compound & functional & remark & electron barrier [eV] \\
\hline
amorphous Er$_{0.7}$Hf$_{0.3}$O$_{1.65}$/Ge heterojunction & ML-r2SCAN with hybrid band edges & a learned potential made the glass; this method failed a lab check; 4f levels left out & 2.71 \\